Neural-network predictions (not calculations):

ML-DFT-HSE06 gives substitutional manganese on the gallium site (MnGa) in Ga₂O₃ in R3̄c, no. 167 (remark: further charges may be stable) a (0/-) thermodynamic transition level above the valence band edge of 3.26 eV.
ML-r2SCAN with HSE06 band edges gives S on N's site in BaAuSN in Cmme (remark: further charges may be stable) a (0/-) thermodynamic transition level above the valence band edge of 1.08 eV.
ML-r2SCAN+rVV10 with HSE06 band edges gives Sn vacancy in Ba3Sn2O7 in I4/mmm (remark: further charges may be stable) a (0/-) thermodynamic transition level above the valence band edge of 1.65 eV.
ML-DFT-HSE06 gives interstitial Sb in CdAl3Sb5 in P21 (remark: further charges may be stable) a (0/-) thermodynamic transition level above the valence band edge of 0.77 eV.
ML-DD-RSH-CAM predicts that substitutional silicon on the arsenic site (SiAs) in CdGa₄As₄Se in R3m, no. 160 (remark: further charges may be stable) has a (0/-) thermodynamic transition level above the valence band edge of 0.07 eV.
ML-r2SCAN with HSE06 band edges predicts that substitutional nitrogen on the oxygen site (NO) in orthorhombic perovskite SrHfO₃ in Pnma, no. 62 (remark: further charges may be stable) has a (0/-) thermodynamic transition level above the valence band edge of 2.22 eV.
ML-DFT-HSE06 predicts that a scandium monovacancy (VSc) in LuSc₂Ag₃O₆ in Ccc2, no. 37 (remark: further charges may be stable) has a (0/-) thermodynamic transition level above the valence band edge of 0.76 eV.
ML-DFT-HSE06 gives substitutional vanadium on the magnesium site in MgB₂C₂ in Cmce, no. 64 (remark: further charges may be stable) a (0/-) thermodynamic transition level above the valence band edge of 1.79 eV.
ML-r2SCAN+rVV10 with HSE06 band edges gives substitutional nitrogen on the selenium site (NSe) in RbCuSe₄ in P2₁2₁2₁, no. 19 (remark: further charges may be stable) a (0/-) thermodynamic transition level above the valence band edge of 1.06 eV.
ML-r2SCAN with HSE06 band edges gives substitutional tantalum on the vanadium site (Ta_{V}) in GaVO₄ in Cmcm, no. 63 (remark: further charges may be stable) a (0/-) thermodynamic transition level above the valence band edge of 4.75 eV.
ML-r2SCAN with HSE06 band edges predicts that Li on Cd's site in CdSiN2 in I-42d (remark: further charges may be stable) has a (0/-) thermodynamic transition level above the valence band edge of 0.65 eV.
ML-r2SCAN with HSE06 band edges gives S vacancy in Li2Al2SeS3 in C2 (remark: further charges may be stable) a (0/-) thermodynamic transition level above the valence band edge of 4.01 eV.
ML-DD-RSH-CAM gives substitutional zinc on the scandium site (ZnSc) in Sc₂Se₃ in Fddd, no. 70 (remark: further charges may be stable) a (0/-) thermodynamic transition level above the valence band edge of 0.09 eV.
ML-DFT-HSE06 gives a copper interstitial (Cuᵢ) in cubic diamond (C) (remark: further charges may be stable) a (0/-) thermodynamic transition level above the valence band edge of 4.48 eV.
ML-r2SCAN with HSE06 band edges gives a thallium monovacancy (VTl) in LiTl₂YSi₆O₁₅ in Imma, no. 74 (remark: further charges may be stable) a (0/-) thermodynamic transition level above the valence band edge of 1.51 eV.
ML-r2SCAN with HSE06 band edges gives O vacancy in YbRhO3 in Pnma (remark: further charges may be stable) a (0/-) thermodynamic transition level above the valence band edge of 1.51 eV.
ML-DFT-HSE06 predicts that a sulfur monovacancy (VS) in Al₇Cr₈Ga₁₆AuS₄₈ in P2₁, no. 4 (remark: further charges may be stable) has a (0/-) thermodynamic transition level above the valence band edge of 1.49 eV.
ML-r2SCAN with HSE06 band edges predicts that substitutional nitrogen on the oxygen site (NO) in B₂O₃ in Cmc2₁, no. 36 (remark: further charges may be stable) has a (0/-) thermodynamic transition level above the valence band edge of 3.16 eV.
ML-r2SCAN with HSE06 band edges predicts that substitutional selenium on the fluorine site (SeF) in L-Mg₂NF (remark: further charges may be stable) has a (0/-) thermodynamic transition level above the valence band edge of 1.33 eV.
ML-DD-RSH-CAM gives substitutional strontium on the chlorine site (SrCl) in Suzuki phase Na₆CdCl₈ (remark: further charges may be stable) a (0/-) thermodynamic transition level above the valence band edge of 6.52 eV.
ML-r2SCAN with HSE06 band edges gives substitutional cobalt on the germanium site (CoGe) in chalcopyrite BeGeP₂ (remark: further charges may be stable) a (0/-) thermodynamic transition level above the valence band edge of 0.65 eV.
ML-r2SCAN+rVV10 with HSE06 band edges gives substitutional nitrogen on the selenium site (NSe) in β-NaFeO2-type LiGaSe₂ (remark: further charges may be stable) a (0/-) thermodynamic transition level above the valence band edge of 0.72 eV.
ML-r2SCAN+rVV10 with HSE06 band edges predicts that N on S's site in PdGeS3 in C2/m (remark: further charges may be stable) has a (0/-) thermodynamic transition level above the valence band edge of 1.09 eV.
ML-r2SCAN+rVV10 with HSE06 band edges gives substitutional fluorine on the selenium site (FSe) in BaAg₂SnSe₄ in I222, no. 23 (remark: further charges may be stable) a (0/-) thermodynamic transition level above the valence band edge of 0.11 eV.